Estimates, from a fitted model

Columns: ML-estimated bulk modulus [GPa]; ML-estimated formation enthalpy per atom [eV atom⁻¹]; ML-estimated Debye temperature [K]; ML-estimated hardness [GPa]
CaFe₂Sb₂ | 56 -0.38 218 2.80
BiK₃O₈P₂ | 43 -2.32 325 2.68
Li2AlB4.75Bi0.25O10 | 90 -2.68 623 8.7
F | 4.0 -0.22 157 0.52
YRh₄Si₁₁.₈Ge₀.₂ | 160 -0.52 494 10.6
Hg₀.₉₂Mg₀.₀₈Se | 53 -0.31 145 0.53
Mg₁.₉VPb₀.₁O₄ | 140 -2.81 621 10.3
BaGa₂Te₄ | 24 -0.92 167 1.65